## Ta$_{25}$H$_{75}$ glass (ρ = 1.691 g/cm³)
ML-r²SCAN+rVV10 results
remark: a learned potential made the glass
formation energy relative to the pure elements: -0.23 eV atom⁻¹

## CaWO$_4$ (001)–Co (0001) interface
ML-r²SCAN+rVV10 with HSE06 band edges results
E$_c$ − E$_F$ at the interface: 1.36 eV

## Ra$_2$UO$_2$(PO$_4$)$_2$ in C2/m
ML-r2SCAN results
estimated band gap: 2.50 eV

## TiNbCu in P4/nmm, (102) surface
ML-r2SCAN results
work function Φ: 4.23 eV

## NaTl$_2$MoF$_6$ in Fm-3m
ML-r²SCAN+U and HSE06 results
low-frequency dielectric constant: 22.1

## InGaP (31.25% In)/InGaP (56.25% In), pseudomorphic on Ge(110)
ML-HSE06 + spin-orbit coupling results
remark: this method failed a lab check
valence band offset ΔE$_v$ (positive if lower in In$_{0.5625}$Ga$_{0.4375}$P): -0.01 eV

## Rb$_2$Pu$_2$HfO$_6$ in C2/m
ML-r²SCAN+rVV10 results
estimated band gap: 0.70 eV

## WB/ZnO (000-1) contact
ML-r²SCAN with HSE06 band edges results
remark: this method failed a lab check
E$_c$ − E$_F$ at the interface: -0.19 eV

## double perovskite Sr$_2$MgReO$_6$ (112) surface
ML-r2SCAN results
work function Φ: 3.79 eV

## LaGe/GaAs (100) contact
ML-r²SCAN with HSE06 band edges results
remark: this method failed a lab check
E$_c$ − E$_F$ at the interface: 0.31 eV

## Ba$_4$Zr$_3$O$_{10}$ in Cmce
ML-HSE06 results
estimated band gap: 5.08 eV

## Ti₂EuN in P6₃/mmc, N vacancy migration, path: the easiest
ML-r²SCAN on a learned potential's paths results
migration energy: 2.57 eV

## FeNi6Al5 in Cmmm
ML-r2SCAN results
bulk modulus B$_0$: 177 GPa

## fcc Cu (111) contact on brownmillerite Ca$_2$Al$_2$O$_5$ (010)
ML-r²SCAN+rVV10 with HSE06 band edges results
remark: this method failed a lab check
E$_c$ − E$_F$ at the interface: 2.10 eV

## orthorhombic SiSe$_2$ (010)/yellow TlI (001)
ML-r²SCAN+rVV10 with HSE06 band edges results
valence band offset ΔE$_v$ (positive if lower in TlI): -0.79 eV

## CsK$_3$Sb$_2$O$_5$ in Cm
ML-r2SCAN results
low-frequency dielectric constant: 8.0